Surrogate-model predictions

monoclinic HfO2, Fe_i-V_Hf associate
functional: estimated hybrid DFT (HSE06)
E_b (neutral pair from neutral constituents, energy cost of separating the pair): 6.93 eV